# Values estimated by a neural network for possibly hypothetical materials

Calculations on cadmium cyanamide (space group R3̄m) with ML-DFT-r2SCAN yield a vibrational free energy F_vib at T = 1000 K of -189 meV atom⁻¹.